Values estimated by a neural network for real and hypothetical materials (not first-principles results):

Compound	Symmetry	Functional	Remark	Result
film of Ag₃Sn(001) on BaTe(100)	-	ML-r²SCAN+rVV10 with HSE06 band edges	this method failed a lab check	electron barrier height 0.74 eV
a-Ge₀.₀₄As₀.₃₆Se₀.₅₅S₀.₀₅	-	ML-r²SCAN with HSE06's shift	a learned potential made the glass; this method failed a lab check	predicted optical gap E_opt from Tauc extrapolation 1.62 eV
In₀.₃₁₂₅Ga₀.₆₈₇₅As₀.₅₆₂₅Sb₀.₄₃₇₅/ZnS₀.₄₃₇₅Se₀.₅₆₂₅ heterojunction, pseudomorphic on GaSb(001)	-	ML-HSE06 + spin-orbit coupling	this method failed a lab check	valence band offset ΔE_v (positive if lower in the second layer) 1.02 eV
SrV2Cl6	P21	ML-r²SCAN+U	-	m_e* 10.5 mₑ